formula; symmetry; functional; intensity reflection coefficient at 450 nm [%]
Al4SnRu2Ni; #166; ML-r2SCAN; 44.7
Y2TiGe2WN; C2/m; ML-r2SCAN; 45.6
Zr4CaRu4; I4/m; ML-r2SCAN; 49.5
NiPdPt2; R-3m; ML-r2SCAN; 64.8
Y4Ni; P-3m1; ML-r2SCAN; 49.4
GaIn2Mg; #11; ML-r2SCAN; 85.3
Au2YGe; #63; ML-r2SCAN; 54.3
MgRhCa; #62; ML-r2SCAN; 56.3
Ga2AgB2; I4/mmm; ML-r2SCAN; 59.7
Pt2V4CN; #164; ML-r2SCAN; 62.1
GaZr3Ru4; R-3m; ML-r2SCAN; 50.3
CoV3Nb2; #166; ML-r2SCAN; 59.2
La2RhAl3; Pmm2; ML-r2SCAN; 50.0
Al5GaV6; #71; ML-r2SCAN; 52.1
Ir2Ag7CuZn2; #2; ML-r2SCAN; 56.8
Rh2C; #139; ML-r2SCAN; 55.4
NiTb2B6; #55; ML-r2SCAN; 40.2
Cu2CaLa2; #127; ML-r2SCAN; 44.7
La2Si4InGe; #164; ML-r2SCAN; 51.5
CuNi3Ca2; #166; ML-r2SCAN; 50.0
MoYP; #189; ML-r2SCAN; 48.7
BaCu2Sn2; I4/mmm; ML-r2SCAN; 46.4
Sn3Pd4Ca2Sb; #115; ML-r2SCAN; 37.7
Ga16Ru7Tm6; #225; ML-r2SCAN; 45.1